formula  symmetry  system  functional  remark  result
SnGeSeS₃  R3m  at 300 K  ML-r²SCAN+rVV10  -  isotopically pure lattice thermal conductivity 5.9 W/m·K
tetragonal BaWO₄ (001) covered by cubic TaN (100)  -  -  ML-r²SCAN+rVV10 with HSE06 band edges  this method failed a lab check  n-type Schottky barrier 0.88 eV
Bi₂MnSe₄O₁₂  P2₁/c  -  ML-r²SCAN+U  -  enthalpy of formation -1.23 eV per atom
Al₄Ga₄Mg₅  I4/m  -  ML-DFT (r2SCAN)  -  enthalpy of formation -0.05 eV per atom
Cr₂Sr₂O₇  C2/m  -  ML-r²SCAN+U  -  estimated VBM–CBM gap 0.52 eV
junction between InGaAs (43.75% In) and InAlAs (31.25% In), strained to InP (001)  -  -  ML-HSE06 + spin-orbit coupling  this method failed a lab check  ΔE_c (In₀.₃₁₂₅Al₀.₆₈₇₅As relative to In₀.₄₃₇₅Ga₀.₅₆₂₅As) 0.77 eV
Rb₃Fr₂IO₆  C2/m  -  ML-DFT (r2SCAN)  -  enthalpy of formation -1.26 eV per atom
HfZr3V2MoPd  P4mm  -  ML-DFT (r2SCAN)  -  estimated VBM–CBM gap 0.00 eV
a-Si₆₇C₃₃ (2.525 g/cc)  -  -  ML-r²SCAN+rVV10  a learned potential made the glass  formation energy per atom (E_form) 0.25 eV per atom
Pm-3n Nb3Sn(110) on P42/mnm MgF2(101), fit 2  -  -  ML-r²SCAN+rVV10  this method failed a lab check  interface separation energy 1.06 J m-2
cubic CaSe (100) covered by hexagonal Hf (101̄0)  -  -  ML-r²SCAN+rVV10 with HSE06 band edges  this method failed a lab check  n-type Schottky barrier 0.33 eV
AgI  P3₂21  (101̄0) surface  ML-DFT (r2SCAN)  -  γ_surf 0.10 J m-2